These calculated values have been blurred a little, so none is exact.

Method: approximate r2SCAN; property: metastable (+/2+) charge transition level above the VBM; structure: the (Sn_Si–Si_i) defect complex in diamond cubic Si; value: about 0.56 eV.
The entry for a vacancy of Sc next to interstitial H in cubic Sc2O3 (Ia-3) records the approximate HSE06 binding energy for neutral pair from neutral constituents (energy cost of separating the pair) as about 5.22 eV.
With approximate r²SCAN (Ansatz, unrelaxed), the energy of segregation from the bulk for B for Ge in plane 3 (site 3, with 2 Ge and 2 Si as neighbours) at a contact of amorphous Ti0.50(Si,Ge)0.50 on Si0.5Ge0.5, sample 1 is about -0.03 eV.
This section concerns Si0.75Ge0.25 on (110) Si with C substitution for either Ge or Si at the interface (1.19×10¹⁴ cm⁻²) (remark: the alloy is an ordered stand-in), whose solute partitioning energy from silicon into Si0.75Ge0.25 in approximate HSE06 is about 0.15 eV.
For the (Nb_Mo–v_S) defect complex in 2H-MoS2, the approximate HSE06 (-/0) charge transition level below the CBM is about 1.32 eV.
